Values estimated by a neural network.

When a C24H32YN4O6(0 1 1) slab (space group P-1, no. 2) (from the bulk band edges) is calculated with ML-HSE06, the valence band maximum below the vacuum level is 6.03 eV. We ran ML-r2SCAN on a CuLa2BaO5(1 1 1) slab (space group P4/mbm, no. 127) (from the bulk band edges) and found that its valence band maximum below the vacuum level is 4.20 eV. When a Li2B12F12(0 1 0) slab (space group C2/c, no. 15) (from the bulk band edges) is calculated with ML-r2SCAN, the valence band maximum below the vacuum level is 7.04 eV. We ran ML-HSE06 on the (10-1) surface of RbK3Cu2P2 (space group Pm) (from the bulk band edges) and found that its valence band maximum below the vacuum level is 2.05 eV. We ran ML-r2SCAN on the (112) surface of HfSnO4 (space group I41md) (from the bulk band edges) and found that its valence band maximum below the vacuum level is 7.72 eV. When a (1 1 0)-oriented surface of sodium niobate (NaNbO3) (space group I41, no. 80) (from the bulk band edges) is calculated with ML-HSE06, the valence band maximum below the vacuum level is 7.83 eV. When an Ag2GeTe2Se(1 1 0) slab (space group Cmc21, no. 36) (from the bulk band edges) is calculated with ML-HSE06, the valence band maximum below the vacuum level is 5.41 eV. We ran ML-r2SCAN on a C15H17NO2S(1 0 0) slab (space group P-1, no. 2) (from the bulk band edges) and found that its valence band maximum below the vacuum level is 5.34 eV. When a ZnCs3H5(0 0 1) slab (space group I4/mcm, no. 140) (from the bulk band edges) is calculated with ML-r2SCAN, the valence band maximum below the vacuum level is 3.29 eV. We ran ML-HSE06 on the (110) surface of CuAgP4 (space group P21/c) (from the bulk band edges) and found that its valence band maximum below the vacuum level is 5.17 eV. We ran ML-r2SCAN on a ZnLaAs3(1 0 0) slab (space group Pna21, no. 33) (from the bulk band edges) and found that its valence band maximum below the vacuum level is 4.35 eV. When a KMgAsO4·H2O(1 1 0) slab (space group Pmn21, no. 31) (from the bulk band edges) is calculated with ML-HSE06, the valence band maximum below the vacuum level is 7.36 eV. When a Fe2Mg4Br6O3(0 0 1) slab (space group P-4, no. 81) (from the bulk band edges) is calculated with ML-HSE06, the valence band maximum below the vacuum level is 6.61 eV. When a SnInNaP2(11-20) slab (space group R3m, no. 160) (from the bulk band edges) is calculated with ML-r2SCAN+rVV10, the valence band maximum below the vacuum level is 4.30 eV. We ran ML-HSE06 on a V4TiO5(2 3 1) slab (space group I4/m, no. 87) (from the bulk band edges) and found that its valence band maximum below the vacuum level is 3.13 eV. When a (1 0 1)-oriented surface of magnesium silicon nitride (MgSiN2) (space group I-42d, no. 122) (from the bulk band edges) is calculated with ML-HSE06, the valence band maximum below the vacuum level is 5.45 eV. When an ordered Mg0.75Zn0.25Te(1 1 0) slab (space group P-43m, no. 215) (from the bulk band edges) is calculated with ML-HSE06, the valence band maximum below the vacuum level is 6.23 eV. We ran ML-r2SCAN+rVV10 on a CdAgAsS3(0 0 1) slab (space group Cmce, no. 64) (from the bulk band edges) and found that its valence band maximum below the vacuum level is 5.52 eV. When the (015) surface of Cs2Al2Sm2O7 (space group Imm2) (from the bulk band edges) is calculated with ML-r2SCAN (remark: 4f levels left out), the valence band maximum below the vacuum level is 4.87 eV. When the (100) surface of Sr8LuSc3Ru4O24 (space group P21) (from the bulk band edges) is calculated with ML-HSE06, the valence band maximum below the vacuum level is 6.22 eV. We ran ML-HSE06 on a LaRa3P3(2 1 0) slab (space group P213, no. 198) (from the bulk band edges) and found that its valence band maximum below the vacuum level is 2.94 eV. We ran ML-HSE06 on an AlLi7P8O24(11-20) slab (space group R3c, no. 161) (from the bulk band edges) and found that its valence band maximum below the vacuum level is 8.48 eV. When a Sn2K2Se3(2 1 1) slab (space group I213, no. 199) (from the bulk band edges) is calculated with ML-r2SCAN+rVV10, the valence band maximum below the vacuum level is 3.86 eV. When a Ta2Mg2O7(1 9 0) slab (space group Cmc21, no. 36) (from the bulk band edges) is calculated with ML-r2SCAN, the valence band maximum below the vacuum level is 7.72 eV. When a Sn2Na2O5(0 0 1) slab (space group C2/c, no. 15) (from the bulk band edges) is calculated with ML-r2SCAN, the valence band maximum below the vacuum level is 5.32 eV. We ran ML-HSE06 on a TiMgN2(0 0 1) slab (space group I41/amd, no. 141) (from the bulk band edges) and found that its valence band maximum below the vacuum level is 4.65 eV. We ran ML-r2SCAN on a Mg2SiS4(1 0 0) slab (space group Pnma, no. 62) (from the bulk band edges) and found that its valence band maximum below the vacuum level is 7.18 eV. When a (10-12)-oriented surface of radium oxide (RaO) (space group P63/mmc, no. 194) (from the bulk band edges) is calculated with ML-HSE06, the valence band maximum below the vacuum level is 3.59 eV. We ran ML-r2SCAN on an Al5NaP4Te2(1 0 0) slab (space group I-4m2, no. 119) (from the bulk band edges) and found that its valence band maximum below the vacuum level is 4.95 eV. When the (001) surface of LaSr(O2)2 (space group C2/m) (from the bulk band edges) is calculated with ML-HSE06, the valence band maximum below the vacuum level is 5.71 eV. We ran ML-HSE06 on a GaInMgS4(0 1 0) slab (space group Cmcm, no. 63) (from the bulk band edges) and found that its valence band maximum below the vacuum level is 7.55 eV. We ran ML-HSE06 on a TbNaAs2Te6(0 0 1) slab (space group P-1, no. 2) (from the bulk band edges) (remark: 4f levels left out) and found that its valence band maximum below the vacuum level is 5.18 eV.